Estimated by a model fitted to DFT

Crystal; Functional; Remark; Result
P213 FeSi(100) on P-3m1 ZrS2(0001); ML-r²SCAN+rVV10; -; work of separation per unit area 1.09 J/m²
Cmcm ZrGe2(010) on F-43m GaP(111)B; ML-r²SCAN+rVV10; this method failed a lab check: work of separation; work of separation per unit area 1.9 J/m²
Pm-3m Mg3NF3(100) on P63/mmc MoTe2(0001); ML-r²SCAN+rVV10; -; work of separation per unit area 0.4 J/m²
monoclinic ZrTe3(001)/MAX-phase Ti2GaN(0001) stack; ML-r²SCAN+rVV10; -; work of separation per unit area 2.42 J/m²
trigonal PtS2(0001)/zircon-type NbBO4(100) stack; ML-r²SCAN+rVV10; -; work of separation per unit area 0.26 J/m²
Pm-3m RuAl(100) on R3c BaB2O4(11-20); ML-r²SCAN+rVV10; this method failed a lab check: work of separation; work of separation per unit area 1.24 J/m²
orthorhombic BaB2Se6(001)/tetragonal CuInS2(110) stack; ML-r²SCAN+rVV10; -; work of separation per unit area 0.33 J/m²
cubic K2O(111)/hexagonal CaIn2P2(0001) stack; ML-r²SCAN+rVV10; -; work of separation per unit area 0.51 J/m²
Fm-3m Cu(111) on Fm-3m LaSe(100); ML-r²SCAN+rVV10; -; work of separation per unit area 1.69 J/m²
cubic Ca(111)/cubic ZrB12(111) stack; ML-r²SCAN+rVV10; -; work of separation per unit area 3.39 J/m²
tetragonal Hf3Si2(110)/tetragonal Pd4S(100) stack; ML-r²SCAN+rVV10; -; work of separation per unit area 5.01 J/m²
orthorhombic Nb2B3(010)/cubic InP(110) stack; ML-r²SCAN+rVV10; this method failed a lab check: work of separation; work of separation per unit area 2.57 J/m²
hexagonal NbSe2(0001)/CaCu5-type ThIr5(0001) stack; ML-r²SCAN+rVV10; -; work of separation per unit area 2.27 J/m²
orthorhombic Pd7Se4(010)/SiO2(110) [I-42d] stack; ML-r²SCAN+rVV10; this method failed a lab check: work of separation; work of separation per unit area 1.16 J/m²
CuAu(101)/VSi-terminated A15-structured V3Si(001) interface; ML-r²SCAN+rVV10; this method has passed no lab check, and failed one on pairs that react; interface separation energy 3.37 J/m²
Mo(110)/N-terminated TaN(11−21) (ε-TaN type) interface; ML-r²SCAN+rVV10; this method has passed no lab check, and failed one on pairs that react; interface separation energy 3.77 J/m²
Pm-3m HoTl(110) on R-3m Y2C(0001); ML-r²SCAN+rVV10; -; work of separation per unit area 2.02 J/m²
Ag(001) on HfSi(210) (FeB structure); ML-r²SCAN+rVV10; this method has passed no lab check, and failed one on pairs that react; interface separation energy 2.22 J/m²
Im-3m Na(110) on P63/mmc TaS2(0001); ML-r²SCAN+rVV10; -; work of separation per unit area 1.77 J/m²
Cmcm YGe3(010) on Pm-3m NbIr3(100); ML-r²SCAN+rVV10; -; work of separation per unit area 5.05 J/m²
B2 YAg(110)/tetragonal InGaSb2(112) [zincblende (110)] stack; ML-r²SCAN+rVV10; this method failed a lab check: work of separation; work of separation per unit area 1.76 J/m²
cubic SrTl(100)/cubic SrF2(110) stack; ML-r²SCAN+rVV10; this method failed a lab check: work of separation; work of separation per unit area 0.76 J/m²
cubic SiC2N4(100)/tetragonal PrOI(001) stack; ML-r²SCAN+rVV10; -; work of separation per unit area 0.32 J/m²
bcc W(100)/tetragonal MgF2(110) stack; ML-r²SCAN+rVV10; this method failed a lab check: work of separation; work of separation per unit area 1.14 J/m²
P4/mbm Hf3Ge2(110) on I4/mcm Ni2B(110); ML-r²SCAN+rVV10; -; work of separation per unit area 4.57 J/m²
P6/mmm LaGa2(10-11) on Fm-3m VN(100); ML-r²SCAN+rVV10; -; work of separation per unit area 1.63 J/m²
Fm-3m Pt(110) on Pnma CaZrO3(100); ML-r²SCAN+rVV10; this method failed a lab check: work of separation; work of separation per unit area 1.98 J/m²
tetragonal Zr2Si(101)/hexagonal Re(0001) stack; ML-r²SCAN+rVV10; -; work of separation per unit area 4.01 J/m²
hexagonal TaB2(0001)/hexagonal GaN(0001)B stack; ML-r²SCAN+rVV10; this method failed a lab check: work of separation; work of separation per unit area 4.39 J/m²
R-3m Bi3Se4(0001) on P-3m1 MgI2(0001); ML-r²SCAN+rVV10; this method failed a lab check: work of separation; work of separation per unit area 0.25 J/m²
rock-salt InTe(111)/cubic TiN(100) stack; ML-r²SCAN+rVV10; -; work of separation per unit area 0.77 J/m²
orthorhombic Nb5B6(010)/antifluorite Na2O(111) stack; ML-r²SCAN+rVV10; this method failed a lab check: work of separation; work of separation per unit area 1.53 J/m²